Within ML-r2SCAN+rVV10, tetragonal BeHg4Se5 (001) [I-4] is found to have a surface energy γ of 0.33 J/m².